Formula; Symmetry; Functional; Bare plasma frequency ω_pl [eV]
TiMnSb; F-43m; ML-DFT (r2SCAN); 2.63